Properties predicted by machine learning for materials that may not exist (not calculations)

## ThRu3C (Pm-3m)
ML-r2SCAN+rVV10 results
magnetic moment: 0.00 μ_B/atom

## SnMn5O8 (C2)
ML-r2SCAN+U results
largest local spin moment inside an integration sphere: 4.1 μB

## Nb2Sb2Se7 (Imm2)
ML-r2SCAN+rVV10 shifted to the HSE06 gap results
direct absorption coefficient at 589 nm: 19 per μm

## Al3NiCa (P2_1/m)
ML-r²SCAN results
plasma frequency along the direction where it is lowest: 3.6 eV